ML estimates for real and hypothetical materials:

crystal  space group  case  method  remark  result
cubic Fe₈Ga₃SiV₄  Pm3̄m  gallium–vanadium anti-site defect pair, charge: 0  ML-DFT-r2SCAN  -  energy to exchange two nearby atoms 0.5 eV
TiTeSe homobilayer  -  -  ML-r2SCAN+rVV10  this method failed a lab check  work of separation 0.33 J/m²
orthorhombic Be₂S₁₅Si₃Ti₃Zn  Cmcm  -  ML-DFT-r2SCAN  -  hole mass 1.2 m_e
orthorhombic Ca₂GeSe₄  Pnma  -  ML-r2SCAN+rVV10  -  mean lattice thermal conductivity with one isotope of each element at 300 K by the Boltzmann equation in r2SCAN 2.4 W/(m K)
CaSnO3/SrHf0.5Sn0.5O3 on CaSnO3(001)  -  -  an ML model of a dielectric-dependent hybrid with spin–orbit coupling  this method failed a lab check  electron barrier from the first layer into the second 2.1 eV
single-layer ZrNCl/PdTe₂  -  -  ML-r2SCAN+rVV10 with HSE06 band edges  this method failed a lab check  electron barrier 0.3 eV
MgSe  P3221  -  ML-r2SCAN+rVV10  -  mean lattice thermal conductivity with one isotope of each element at 300 K by the Boltzmann equation in r2SCAN 3.1 W/(m K)
LuB₂ contact on AlGaSb₂(001)  -  -  ML-DFT-r2SCAN  -  interface energy 1.2 J/m²